Estimated by a model fitted to DFT

ML-estimated DFT-r2SCAN gives Pd diffusing interstitially in beryllium oxide (P63mc) (wurtzite, net charge 0) a migration barrier of 0.77 eV. ML-estimated DFT-r2SCAN predicts that S diffusing interstitially in zinc selenide (doubly negative) has a migration barrier of 1.16 eV. ML-predicted DFT-r2SCAN gives S diffusing interstitially in germanium dioxide (P42/mnm) (rutile, doubly negative) a migration barrier of 0.67 eV. estimated DFT-r2SCAN gives As migration by the vacancy mechanism in Ir (Fm-3m) (fcc, on Ir's site, paired with a vacancy of Ir) a migration barrier of 2.05 eV. ML-estimated DFT-HSE06 gives F migration by the vacancy mechanism in ZnTe (F-43m) (zinc-blende, on Te's site, paired with a vacancy of Te, charge +3) a migration barrier of 1.36 eV. ML-predicted DFT-r2SCAN predicts that Ge migration by the interstitial mechanism in Y3Al5O12 (Ia-3d) (garnet, charge +4) has a migration barrier of 1.4 eV. estimated DFT-r2SCAN gives Fe diffusing interstitially in zirconium silicate (I41/amd) (zircon-type, singly positive) a migration barrier of 0.44 eV. estimated DFT-r2SCAN gives Na migration by the vacancy mechanism in TaC (Fm-3m) (rock-salt, on Ta's site, paired with a vacancy of Ta) a migration barrier of 4.51 eV. estimated DFT-r2SCAN gives Ru diffusing interstitially in gallium phosphide (net charge 0) a migration barrier of 0.96 eV. estimated DFT-r2SCAN predicts that Br diffusing interstitially in aluminum nitride (triply positive) has a migration barrier of 1.97 eV. ML-DFT-r2SCAN gives Co diffusing interstitially in hafnium oxide (Pca21) (polar orthorhombic, doubly positive) a migration barrier of 2.46 eV. ML-estimated DFT-r2SCAN predicts that F diffusing interstitially in scandium oxide (Ia-3) (bixbyite, singly positive) has a migration barrier of 2.19 eV.